# A fitted model's guesses for materials that may not exist (not simulated directly)

1. stack with a mixed oxide of cesium (75%) and lead (25%) between amorphous SiO2 and amorphous HfO2: ML-DFT-r2SCAN (remark: a learned potential made the glass; this method failed a lab check; the HfO2 is largely crystalline) gate threshold voltage shift -1.960 V
2. W3Tc gate electrode on a-HfO2, interfacial oxygen 2 nm⁻²: ML-DFT-r2SCAN (remark: a learned potential made the glass; this method failed a lab check) effective metal work function 4.11 eV
3. Sb1 V1 (P-6m2, no. 187): ML-DFT-PBEsol intrinsic resistivity at 300 K 52 μΩ-cm
4. Hf0.75B0.25O1.88 glass: ML-r²SCAN with HSE06's shift (remark: a learned potential made the glass; this method failed a lab check) estimated Tauc gap energy E_T 5.62 eV
5. In0.9375Al0.0625As0.25P0.75/In0.375Al0.625As0.4375Sb0.5625 (substrate: InP(110)): ML-HSE06 + spin-orbit coupling (remark: this method failed a lab check) barrier height for electrons going from In0.9375Al0.0625As0.25P0.75 to In0.375Al0.625As0.4375Sb0.5625 0.55 eV
6. Sr2MgAu4Si (R-3m): ML-DFT-HSE06 estimated energy gap 0.00 eV
7. As5 Na1 Pb4 (Immm, no. 71), (010)-oriented surface: ML-r²SCAN+rVV10 electron work function 4.10 eV
8. fcc Al, Sb in dilute solid solution: ML-DFT-r2SCAN solution energy relative to the elemental solute 1.37 eV
9. β-Al0.75In0.5Ga0.75O3/β-(AlxGa1−x)2O3 (x = 0.25) (substrate: β-Al0.75Ga1.25O3(001)): an ML model of a dielectric-dependent hybrid + spin-orbit coupling (remark: this method failed a lab check) barrier height for electrons going from β-Al0.75In0.5Ga0.75O3 to β-Al0.5Ga1.5O3 0.44 eV
10. Ga0.13As0.03Se0.28S0.56 glass: ML-DFT-HSE06 (remark: a learned potential made the glass) estimated band gap excluding tail states 2.12 eV
11. aluminum silicon oxynitride glass (Si/(Al+Si) = 0.25, N/(N+O) = 0.17): ML-r²SCAN+rVV10 (remark: a learned potential made the glass) Young modulus 155 GPa
12. C7H8AgN3O4 (P-1, no. 2): ML-r²SCAN+rVV10 E_form -0.24 eV per atom
13. ordered Sc3HoSe1.5S0.5 (P-3m1, no. 164): ML-DFT-r2SCAN shear modulus 41.2 GPa
14. RuB2 contact on Si (110): ML-r²SCAN with HSE06 band edges (remark: this method failed a lab check) barrier height Φ_Bn 0.59 eV
15. AlH3SiCO3 (R-3, no. 148): ML-DFT-r2SCAN estimated energy gap 5.88 eV
16. Co1 Pt5 Rh6 (Immm, no. 71): ML-DFT-r2SCAN E_form -0.03 eV per atom